Estimates, from a fitted model

Table. ML-estimated indentation hardness [gigapascals].
SrCo0.25As12Ru3.75 7.6
Nb0.99Rh0.01 0.99
magnesium dodecaboride (MgB12) 38.3
Pd0.8Mn0.2 2.16
SrSbS3 1.38
Na0.25K0.75Cl 0.137
Rh2Cd2Yb 3.05
Zr2SnSi 6.4